Estimated by a model fitted to DFT

| Compound | Symmetry | System | Method | Migration barrier [eV] |
|---|---|---|---|---|
| HfO$_{2}$ | Pca2$_{1}$, #29 | diffusion of oxygen-site phosphorus via oxygen vacancies, polar orthorhombic, net charge 0 | ML-r2SCAN meta-GGA | 2.26 |